Machine-learning estimates, not calculations

The Cd_Hf substitutional defect adjacent to a single Zr atom replacing Hf in ferroelectric orthorhombic HfO2 was studied in surrogate HSE06, where its stabilization energy of the pair in Cd_Hf(+2) + Zr_Hf(0) → Cd_Hf–Zr_Hf(+2) equals 0.04 eV.